Estimated by a model fitted to DFT

With ML-estimated r²SCAN+rVV10, we obtain for HfW₂(111) on a tantalum(110) substrate a work of interfacial separation of 6.12 J/m2.
Calculations on R-3m KSmS2(10-14) on Pnma CaH2(001) with ML-estimated r²SCAN+rVV10 yield a work of interfacial separation of 0.55 J/m2.
With ML-estimated r²SCAN+rVV10, we obtain for yttrium diboride (101̄1) on a silicon(110) substrate (remark: this method failed a lab check: work of separation) a work of interfacial separation of 2.81 J/m2.
With ML-estimated r²SCAN+rVV10, we obtain for a film of palladium(001) on TiAl-ended Ti₃AlN(001) (remark: this method has passed no lab check, and failed one on pairs that react) a work of separation (WoS) of 4.58 J/m2.
With ML-estimated r²SCAN+rVV10, we obtain for a film of barium(110) on niobium carbide (110) (remark: this method has passed no lab check, and failed one on pairs that react) a work of separation (WoS) of 2.31 J/m2.
Calculations on tetragonal molybdenum dioxide (101) on a CaGeN₂(100) substrate with ML-estimated r²SCAN+rVV10 (remark: this method failed a lab check: work of separation) yield a work of interfacial separation of 2.48 J/m2.
Calculations on LiPd(101̄1) on a Pd₂B(010) substrate with ML-estimated r²SCAN+rVV10 yield a work of interfacial separation of 2.66 J/m2.
With ML-estimated r²SCAN+rVV10, we obtain for indium oxyfluoride (100) on a thallium indium diselenide (110) substrate a work of interfacial separation of 1.52 J/m2.
Calculations on cobalt monogermanide (110) on a 1T'-MoTe₂(001) substrate with ML-estimated r²SCAN+rVV10 yield a work of interfacial separation of 1.23 J/m2.
Calculations on sodium yttrium sulfide (101̄4) on a lithium bromide (100) substrate with ML-estimated r²SCAN+rVV10 yield a work of interfacial separation of 0.74 J/m2.
Calculations on Ce(111) on Ta-ended TaN(0001) (tungsten carbide structure) with ML-estimated r²SCAN+rVV10 (remark: this method has passed no lab check, and failed one on pairs that react) yield a work of separation (WoS) of 3.64 J/m2.
Calculations on a film of hafnium(0001) on anatase-type titanium dioxide (101) with ML-estimated r²SCAN+rVV10 (remark: this method failed a lab check: a work of adhesion's change between two substrates) yield a work of separation (WoS) of 2.67 J/m2.